Mg(0001) on Al2O3(100) (β-gallia structure); ML-r2SCAN+rVV10 (remark: this method failed a lab check); work of interfacial separation per unit area: 0.29 J/m2
Ba3Ce2ThAs6 [R-3]; ML-hybrid DFT (HSE06); predicted VBM–CBM gap: 1.12 eV
hexagonal hafnium (10-10)/silica (001) [P4_12_12] stack; ML-r2SCAN+rVV10 with HSE06 band edges (remark: this method failed a lab check); n-type Schottky barrier: 2.59 eV
AlSbO4 [P21/c], S on O's site; ML-r2SCAN with HSE06 band edges (remark: further charges may be stable); trap level Et − Ev (0/+1): 1.44 eV
Ag2EuH4 [I4_1/a], H vacancy; ML-hybrid DFT (HSE06) (remark: further charges may be stable); trap level Et − Ev (−1/0): 1.21 eV
MnFe3Bi4 [C2/m]; ML-r2SCAN+rVV10; predicted VBM–CBM gap: 0.00 eV
Dy2MgSe4(001) [P2_12_12], from the bulk band edges; ML-r2SCAN+rVV10 (remark: 4f levels left out); valence band maximum below the vacuum level: 6.04 eV
CsRb2InCl6 [P21/c]; ML-hybrid DFT (HSE06); predicted VBM–CBM gap: 5.26 eV
beta-W, dilute Cu dopant; ML-DFT (r2SCAN); heat of solution with respect to the pure elemental solute: 1.23 eV
Na3AgO2(130) [Ibam]; ML-DFT (r2SCAN); specific surface energy: 0.71 J/m2
film of crystalline IrTiC2 on amorphous alumina; ML-DFT (r2SCAN) (remark: a learned potential made the glass; this method failed a lab check); Φm,eff: 4.52 eV
a-Ge24Sb34Si42; ML-r2SCAN+rVV10 (remark: a learned potential made the glass); density (d): 4.78 g/cc